Learned estimates of DFT results for materials that may not exist

With ML-r²SCAN, we obtain for V3Si on AlAs(001) an interface energy of 1.13 J/m². With ML-r²SCAN, we obtain for a WN/Ge(111) Schottky contact an interface energy of -0.86 J/m². Calculations on RuB2 on Si(001) with ML-r²SCAN yield an interface energy of 1.20 J/m². Calculations on Co2B on AlGaN2(0001) with ML-r²SCAN yield an interface energy of 2.43 J/m². With ML-r²SCAN, we obtain for Zr2Cu on CdTe(001) an interface energy of -0.10 J/m². Calculations on a Ni₃Si/InAs(100) Schottky contact with ML-r²SCAN yield an interface energy of 1.25 J/m². Calculations on a TaIr/InAlP₂(110) Schottky contact with ML-r²SCAN yield an interface energy of 0.98 J/m². Calculations on a LaIr₅/6H-SiC(0001̄) Schottky contact with ML-r²SCAN yield an interface energy of 0.01 J/m². With ML-r²SCAN, we obtain for a GdSi/CdSe(0001) Schottky contact an interface energy of -1.20 J/m². With ML-r²SCAN, we obtain for a V₃Pd/ZnTe(001) Schottky contact an interface energy of 1.04 J/m². Calculations on a TiPt₈/Si(100) Schottky contact, with interfacial Ir with ML-r²SCAN yield an interface energy of -1.40 J/m². With ML-r²SCAN, we obtain for VIr on GaSb(001) an interface energy of 1.09 J/m². Calculations on a PtPb₄/AlGaAs₂(110) Schottky contact with ML-r²SCAN yield an interface energy of 0.70 J/m². Calculations on a ScAg₄/ZnO(0001) Schottky contact with ML-r²SCAN yield an interface energy of -1.72 J/m². Calculations on a V₃Sb/c-BN(001) Schottky contact with ML-r²SCAN yield an interface energy of 3.66 J/m². Calculations on a FeGe/AlAs(001) Schottky contact with ML-r²SCAN yield an interface energy of 1.67 J/m². With ML-r²SCAN, we obtain for a Nb₂Se₃/SiGe(110) Schottky contact an interface energy of 0.98 J/m². With ML-r²SCAN, we obtain for a Ti₃AlC₂/AlSb(001) Schottky contact an interface energy of 0.21 J/m². With ML-r²SCAN, we obtain for a CuGa₂/AlGaSb₂(001) Schottky contact an interface energy of 0.65 J/m². Calculations on an YIn₃/AlN(0001̄) Schottky contact with ML-r²SCAN yield an interface energy of 1.46 J/m². With ML-r²SCAN, we obtain for a TiGa₃/GaAs(100) Schottky contact an interface energy of 0.98 J/m². Calculations on an AuIn₂/c-BN(001) Schottky contact with ML-r²SCAN yield an interface energy of 4.96 J/m². With ML-r²SCAN, we obtain for a NbN/AlP(001) Schottky contact an interface energy of 0.27 J/m². Calculations on a VPd₃/AlGaSb₂(110) Schottky contact with ML-r²SCAN yield an interface energy of -0.30 J/m².